| compound | symmetry | theory | N(E<sub>F</sub>) [per eV per atom] |
|---|---|---|---|
| SrY<sub>2</sub>Zn<sub>9</sub> | #166 | ML-r2SCAN | 0.500 |
| CeMn₆Sn₆ | #191 | ML-r2SCAN | 0.636 |
| Mg4NiAg2Li | R-3m | ML-r2SCAN | 0.352 |
| Y6Sn2PS3 | C2/m | ML-r2SCAN | 0.247 |
| CoNiZn<sub>6</sub> | #139 | ML-r2SCAN | 0.279 |
| Zr<sub>5</sub>GaBi | #139 | ML-r2SCAN | 0.78 |
| Au2InSb | P-6m2 | ML-r2SCAN | 0.327 |
| Ca<sub>9</sub>LaGa<sub>6</sub>Rh<sub>10</sub> | #157 | ML-r2SCAN | 0.419 |
| Mg6CoF2 | P-62m | ML-r2SCAN | 0.268 |
| LaYO<sub>2</sub> | #12 | ML-r2SCAN | 0.185 |
| BiNi3Cu2 | P6/mmm | ML-r2SCAN | 0.619 |
| Pd2InSn2 | P4/mbm | ML-r2SCAN | 0.303 |
| Ba<sub>3</sub>Ca<sub>13</sub> | #38 | ML-r2SCAN | 0.98 |
| ScTiCuGa | #216 | ML-r2SCAN | 0.350 |
| Hf<sub>5</sub>TaRu<sub>4</sub> | #123 | ML-r2SCAN | 0.396 |
| Sr<sub>2</sub>Pd<sub>3</sub>CuMg<sub>4</sub> | #115 | ML-r2SCAN | 0.407 |